Estimated by a model fitted to DFT

At the ML-predicted hybrid DFT (HSE06) level, a germanium-vacancy complex in cubic diamond (C) (remark: shallow levels aren't counted) shows a transition level above valence band (0/-1) of 1.85 eV.

According to ML-estimated hybrid DFT (HSE06), the complex formed by carbon-site chlorine and carbon-site oxygen in 4H-SiC has a binding energy (positive if they attract) (Cl_C(+1) + O_C(+1) → Cl_C–O_C(+2)) of 1.03 eV.

According to ML-predicted hybrid DFT (HSE06), P on O's site next to Sr on Al's site in alpha-Al2O3 [R-3c] (remark: shallow levels aren't counted) has a transition level above valence band (+6/+4) of 0.23 eV.

According to estimated DFT (r2SCAN), diffusion of the Se_Ir-V_Ir complex in Ir [Fm3̄m, cubic] (fcc) has a migration barrier of 2.1 eV.